Surrogate-model predictions

Crystal & Method & Remark & Work of separation W_sep [J/m^2] \\
\hline
tetragonal FePd(001)/cubic GeTe(110) & ML-r2SCAN+rVV10 & this method failed a lab check: work of separation & 1.89 \\
C2/m AlNbO4(20-1) on Pbca HfO2(010) & ML-r2SCAN+rVV10 & - & 1.23 \\
NaCl-type InTe(110)/orthorhombic CuSe₂(010) & ML-r2SCAN+rVV10 & - & 0.51 \\
tetragonal Mo₅Si₃(110)/orthorhombic Ba₂ZnBi₂(010) & ML-r2SCAN+rVV10 & this method failed a lab check: work of separation & 1.33 \\